Machine-learning estimates, not calculations

ML-predicted HSE06 predicts that one Ga atom in place of a host Al atom as a nearest neighbour of an extra Cl atom between lattice sites in wurtzite AlN has a fixed-charge binding energy for Ga_Al(0) + Cl_i(-1) → Ga_Al–Cl_i(-1) of 0.23 eV.
ML-HSE06 gives beryllium substituting for lanthanum paired with selenium replacing an oxygen atom in hexagonal La2O3 (remark: shallow levels aren't counted) a transition level above valence band (+5/+3) of 1.07 eV.
surrogate HSE06 gives the F_O-N_i complex in rutile SnO2 (space group P42/mnm) a neutral complex dissociation energy of 1.41 eV.
ML-predicted HSE06 gives the C_Si-Si_i complex in diamond cubic Si (space group Fd-3m) (remark: shallow levels aren't counted) a transition level above valence band (+2/0) of 0.34 eV.
surrogate HSE06 gives an extra H atom between lattice sites adjacent to substitutional Fe on the Hf site in baddeleyite-type HfO2 (remark: shallow levels aren't counted) a -1/-3 ionization level above the VBM of 4.77 eV.
surrogate HSE06 gives a F_C substitution beside a Cl_C substitution in 4H-SiC a binding energy for E_F pinned at the valence band's top of -2.36 eV.
ML-predicted HSE06 predicts that the Cu_i-K_i pair in α-quartz SiO2 has a defect-pair binding energy for Cu_i(+1) + K_i(+1) → Cu_i–K_i(+2) of -0.91 eV.
ML-estimated HSE06 gives Ge on Ga's site next to interstitial Fe in β-Ga2O3 (remark: shallow levels aren't counted) a location of ε(+3/+2) above the valence band edge of 1.73 eV.
ML-predicted HSE06 predicts that Cd at an Al site paired with Ge in place of one Al atom in α-Al2O3 has a binding energy with the Fermi level at the conduction band's bottom of -0.81 eV.
ML-estimated HSE06 gives the nearest-neighbour pair of Na at an interstitial site and substitutional Re on the Mo site in 2H-MoS2 an equilibrium binding energy at the valence band's top of -0.52 eV.
surrogate HSE06 predicts that the 1NN complex of one Li atom in place of a host Ga atom with Fe substituting for In in crystalline InGaZnO4, with Ga and Zn ordered in rows has a binding energy (positive if they attract) (Fe_In(0) + Li_Ga(-2) → Fe_In–Li_Ga(-2)) of 0.04 eV.
estimated HSE06 gives Si in place of one B atom beside substitutional Mo on the B sublattice in cubic BN (remark: shallow levels aren't counted) a distance of the -1/-2 level below the conduction band of 0.09 eV.